Surrogate-model predictions

We ran ML-predicted r2SCAN on interstitial Sc, q = +1 in rock-salt MgO and found that its migration barrier is 1.23 eV.
We ran ML-HSE06 on B migration by the interstitial mechanism in ZnTe (space group F-43m) (zinc-blende, charge 0) and found that its migration energy is 0.88 eV.
We ran ML-predicted r2SCAN on vacancy-assisted Nb on C sites (with V_C) carrying total charge 0 in 3C-SiC and found that its energy barrier for diffusion (excluding formation) is 5.7 eV.
When Sr_Y + V_Y complex in the -4 charge state in bixbyite Y2O3 is calculated with ML-predicted r2SCAN, the hopping barrier for long-range diffusion is 2.67 eV.
When the Ba_Zr–V_Zr complex in ZrN (space group Fm-3m) (rock-salt) is calculated with ML-predicted r2SCAN, the migration energy is 4.15 eV.
We ran ML-estimated r2SCAN on I(Al) diffusing via V(Al) in Al (fcc) and found that its hopping barrier for long-range diffusion is 1.18 eV.
We ran ML-estimated r2SCAN on Ba_Al + V_Al complex in the -4 charge state in Al2O3 (corundum) and found that its hopping barrier for long-range diffusion is 2.76 eV.
We ran surrogate HSE06 on the -2 state of interstitial S in ZrO2 (space group P42/nmc) (tetragonal) and found that its migration barrier is 1.28 eV.
We ran surrogate r2SCAN on Ni_In bound to a nearest-neighbour In vacancy, q = +4 in In2O3 (space group Ia-3) (bixbyite) and found that its migration barrier is 2.73 eV.
We ran surrogate HSE06 on Hf atom at an interstitial site carrying total charge +2 in wurtzite AlN and found that its energy barrier for diffusion (excluding formation) is 2.05 eV.
We ran surrogate r2SCAN on the interstitial Ta atom in charge state +2 in zinc-blende BAs and found that its migration barrier is 2.64 eV.
We ran estimated r2SCAN on interstitially diffusing Pd carrying total charge 0 in La2O3 (hexagonal) and found that its long-range migration barrier is 0.7 eV.
We ran ML-predicted HSE06 on N migration by the vacancy mechanism in YF3 (space group Pnma) (orthorhombic, on F's site, paired with a vacancy of F, charge +1) and found that its energy barrier for diffusion (excluding formation) is 0.77 eV.
When As_int, q = 0 in bulk 2H-WSe2 is calculated with ML-predicted HSE06, the diffusion barrier is 0.83 eV.
When diffusing Si interstitials carrying total charge 0 in zinc-blende GaP is calculated with ML-estimated r2SCAN, the long-range migration barrier is 0.76 eV.
We ran ML-HSE06 on Al_i in the -1 charge state in HfZrO4 (ordered ferroelectric) and found that its activation energy for migration is 1.51 eV.
When Lu(Ti) diffusing via V(Ti) in rock-salt TiC is calculated with estimated r2SCAN, the rate-limiting migration barrier is 5.2 eV.
We ran ML-r2SCAN on the -6 state of Sr_Ge–V_Ge pair in GeO2 (space group P42/mnm) (rutile) and found that its kinetic barrier to long-range diffusion is 2.6 eV.
We ran surrogate HSE06 on interstitial Lu, q = +1 in β-Si3N4 and found that its migration enthalpy is 0.6 eV.
When interstitial indium diffusion in SnO (space group P4/nmm) (tetragonal, charge +3) is calculated with estimated r2SCAN, the hopping barrier for long-range diffusion is 0.79 eV.
We ran ML-estimated r2SCAN on interstitially diffusing B, q = -1 in ZnO (wurtzite) and found that its migration barrier is 1.3 eV.
When Mo migration by the interstitial mechanism in WS2 (space group P63/mmc) (bulk 2H, charge +1) is calculated with ML-estimated r2SCAN, the energy barrier for diffusion (excluding formation) is 1.17 eV.
We ran surrogate r2SCAN on As interstitial with charge +3 in CaF2 (fluorite-type) and found that its hopping barrier for long-range diffusion is 1.89 eV.
We ran ML-r2SCAN on vacancy-mediated N_S (V_S partner) in the +1 charge state in zinc-blende ZnS and found that its migration barrier is 1.96 eV.